# Properties predicted by machine learning for possibly hypothetical materials (not calculations)

Sr₄YRhF₁₄ in C2/c was studied in ML-r2SCAN + spin-orbit coupling, where its conduction spin splitting coefficient α equals 0.000 eV Å.